Estimated by a model fitted to DFT

We ran ML-estimated r2SCAN+rVV10 on tetragonal barium peroxide (001) on top of orthorhombic Y₃TaO₇ (010) and found that its work of separation W_sep is 0.7 J/m^2.